Surrogate-model predictions

Within ML-r2SCAN+rVV10, Ti(10$\bar{1}$0) on LiPd(0001) is found to have a W$_{sep}$ of 4.2 J/m^2.
Zr(0001) on SnO2(101) (rutile structure) was studied in ML-r2SCAN+rVV10 (remark: this method failed a lab check: a work of adhesion's change between two substrates), where its W$_{sep}$ equals 6 J/m^2.
Within ML-r2SCAN+rVV10, GaGeTe(0001) on rhombohedral Al$_{2}$O$_{3}$(0001) is found to have a W$_{sep}$ of 0.4 J/m^2.
Within ML-r2SCAN+rVV10, cubic CdSe(110) on ZnO(10$\bar{1}$0) is found to have a W$_{sep}$ of 0.7 J/m^2.
FeRh(100) on CuAl(10$\bar{1}$) was studied in ML-r2SCAN+rVV10, where its W$_{sep}$ equals 3.6 J/m^2.
Within ML-r2SCAN+rVV10, PtP$_{2}$(110) on CsPbF$_{3}$(110) is found to have a W$_{sep}$ of 0.7 J/m^2.
Within ML-r2SCAN+rVV10, Ti(0001) deposited on MgCO$_{3}$(10$\bar{1}$4) (remark: this method failed a lab check: a work of adhesion's change between two substrates) is found to have a W$_{sep}$ of 1.6 J/m^2.
NbTe$_{2}$(20$\bar{1}$) on TaNi$_{3}$(010) was studied in ML-r2SCAN+rVV10, where its W$_{sep}$ equals 2.2 J/m^2.
Within ML-r2SCAN+rVV10, NbIr(101) on KNdTe$_{2}$(10$\bar{1}$4) (remark: this method failed a lab check: work of separation) is found to have a W$_{sep}$ of 1.5 J/m^2.
Fe$_{2}$B(101) on TiRu(110) was studied in ML-r2SCAN+rVV10, where its W$_{sep}$ equals 4.6 J/m^2.
ZrNi$_{3}$(0001) on hexagonal Co(0001) was studied in ML-r2SCAN+rVV10, where its W$_{sep}$ equals 4 J/m^2.
Within ML-r2SCAN+rVV10, CuPd(110) on V-ended V3Si(001) (A15 structure) (remark: this method has passed no lab check, and failed one on pairs that react) is found to have a W$_{sep}$ of 3.9 J/m^2.